Machine-learning estimates, not calculations

film of hexagonal Pt<sub>2</sub>Ge(10-11) on cubic MgAg(100); estimated r2SCAN+rVV10; work of separation (WoS): 3.46 J/m²
CuZn(110)/B-terminated ReB<sub>2</sub>(0001) stack; estimated r2SCAN+rVV10 (remark: this method has passed no lab check, and failed one on pairs that react); interfacial cleavage energy: 2.22 J/m²
film of orthorhombic BaZnOS(010) on rhombohedral LaCuO<sub>2</sub>(01-12); estimated r2SCAN+rVV10; work of separation (WoS): 0.99 J/m²
film of trigonal NiTe<sub>2</sub>(0001) on orthorhombic PbCl<sub>2</sub>(001); estimated r2SCAN+rVV10 (remark: this method failed a lab check: work of separation); work of separation (WoS): 0.27 J/m²
film of cubic Mo(100) on cubic NbRh<sub>3</sub>(110); estimated r2SCAN+rVV10; work of separation (WoS): 5.15 J/m²
film of cubic HoTl(100) on trigonal MgCl<sub>2</sub>(0001); estimated r2SCAN+rVV10 (remark: this method failed a lab check: work of separation); work of separation (WoS): 0.44 J/m²
film of hexagonal LaCu<sub>2</sub>(0001) on tetragonal Sn(100); estimated r2SCAN+rVV10; work of separation (WoS): 1.88 J/m²
film of cubic Cu<sub>3</sub>Au(110) on cubic Al(110); estimated r2SCAN+rVV10; work of separation (WoS): 2.7 J/m²
film of trigonal Sb<sub>2</sub>Te(0001) on orthorhombic BaSiN<sub>2</sub>(010); estimated r2SCAN+rVV10 (remark: this method failed a lab check: work of separation); work of separation (WoS): 0.46 J/m²
film of trigonal Ti<sub>2</sub>O(01-11) on orthorhombic NbB(010); estimated r2SCAN+rVV10; work of separation (WoS): 3.42 J/m²
film of cubic Ir(111) on hexagonal MoP(10-11); estimated r2SCAN+rVV10; work of separation (WoS): 4.57 J/m²
film of cubic LaSn<sub>3</sub>(100) on cubic MgPd(110); estimated r2SCAN+rVV10; work of separation (WoS): 1.87 J/m²